These calculated values have been blurred a little, so none is exact.

Our approximate r2SCAN+rVV10 with HSE06 band edges estimate of the conduction band offset Ec(LaOBr) − Ec(BiOBr) for a LaOBr/BiOBr van der Waals heterostructure is 2.40 eV.
Estimated Ea for diffusion for vacancy-assisted diffusion of substitutional Ge on Cu sites in Cu (approximate DFT-r2SCAN): about 1.90 eV.
According to approximate DFT-r2SCAN, the GB segregation free energy for the Pt impurity in Ti at T = 750 K equals -0.4 eV.
For F as an interstitial at the interface of Si0.75Ge0.25 on Si(110) (1.19×10¹⁴ per cm²) (remark: the alloy is an ordered stand-in), the impurity energy at the interface relative to the Si interior at the approximate DFT-HSE06 level of theory is about 0.00 eV.
If approximate DFT-r2SCAN is used for a crystalline HfW/a-HfO2 gate stack, with 2 O/nm² at the interface (remark: a learned potential made the glass), the resulting W_sep (unrelaxed) is about 2.98 J m-2.
For the metastable E_CBM - E(3+/2+) for the Mg-Si pair (Mg_Si–Si_N) in beta-Si3N4 (P63/m), the approximate DFT-HSE06 value is 3.4 eV.
Here the E(+/0) - E_VBM for the Si-O pair (Si_Zr–O_i) in baddeleyite (ZrO2) is given by approximate DFT-r2SCAN as about 0.1 eV.
The approximate DFT-HSE06 number for the interface segregation energy with respect to a bulk-like site in Al0.25Ga0.75N of substitutional Zn on the Al or Ga site at the Al0.25Ga0.75N/GaN(0001) heterointerface (sheet concentration of 2.85×10¹⁴ atoms/cm²) is about -0.02 eV.
Based on approximate r2SCAN with HSE06 band edges, the p-type Schottky barrier height for the β-Ga2O3(010)–Ir interface (remark: this method failed its lab check) is estimated at 3.03 eV.
If approximate r2SCAN+rVV10 with HSE06 band edges is used for Fm-3m Au(111) on C2/c BeP2(110) (remark: this method failed a lab check: a barrier's change between two metals on one substrate), the resulting p-type Schottky barrier height is about 0.84 eV.
As for Al hopping between interstitial positions in hexagonal La2O3 (q = +1) (remark: The lowest form's or the saddle's largest moves, in the smaller cell and then in HSE06, add up to over 0.8 Å, so HSE06's value is less sure), the upper-bound migration barrier for 3D percolation with approximate DFT-r2SCAN comes out at about 1.8 eV.
Next is the Nb-Sr pair (Nb_Zr–Sr_Zr) in m-ZrO2, where approximate DFT-r2SCAN puts the metastable acceptor ionization energy (0/−) at 0.0 eV.
Q: What is the approximate r2SCAN+rVV10 with HSE06 band edges n-type Schottky barrier height for P63/mmc Ti3Al(10-10) on F-43m BAs(110) (remark: this method failed a lab check: a barrier's change between two metals on one substrate)? A: 0.79 eV.
With the approximate r2SCAN+rVV10 with HSE06 band edges functional, the conduction band offset Ec(BiOCl) − Ec(La2Sn2O7) for tetragonal BiOCl(001) grown on pyrochlore La2Sn2O7(100) works out to -1.79 eV.
System: interfacial O_i in Si0.75Ge0.25/Si(001) (sheet concentration of 0.84×10¹⁴ atoms/cm²) (remark: the alloy is an ordered stand-in; a nearly equal site gives another shift); functional: approximate DFT-r2SCAN; impurity energy at the interface relative to the Si interior: -0.10 eV.
This section concerns the F-vacancy pair (F_O–Va_O) in ferroelectric orthorhombic HfO2, whose E(−/3−) - E_VBM in approximate DFT-r2SCAN is 4.61 eV.
Approximate DFT-r2SCAN E(+/0) - E_VBM for the Si-O pair (Si_Zr–O_i) in monoclinic ZrO2: about 0.11 eV.
Evaluating the conduction band offset Ec(SnSe) − Ec(In2Se3-oct) for a SnSe/In2Se3-oct van der Waals heterostructure (remark: unreliable, as it has next to no gap) with approximate r2SCAN+rVV10 with HSE06 band edges gives about 1.8 eV.
